Approximate values from a learned model for materials that may not exist (not first-principles results):

Crystal; Symmetry; Functional; Elastic stiffness constant C12 [GPa]
monoclinic Ba₃P₄Ir₄Pt₃Au₄; C2/m; ML-r²SCAN; 97